Estimates, from a fitted model

Table. ML-estimated band-gap energy [eV].
Cs2PbBr2.7Cl3.3 | 2.5
Ba2ClN | 2.0
Fe3Nb3O26Sr8Tm4 | 2.2
Cu2Sn0.26Si0.74S3 (Cc) | 1.8
In2FeS1.06Se2.94 (Fd-3m) | 1.1
SnZr3O8 | 5.0
Zn2RuSeO7 | 2.4
Al4In0.15Ga0.85AgS8 | 3.3
CrGeCl0.8Te2.2 | 0.63
AsGaS3 | 2.5
Co0.05Zn0.95F2 | 7.0
Rb3BiBr6 | 2.8
Pb2.4Ti0.6O4 | 2.8
Cu3Mo2O7 | 2.3
BaBe0.64Hg0.36Se2 | 2.3
MnI1.2Br0.8O6 | 2.2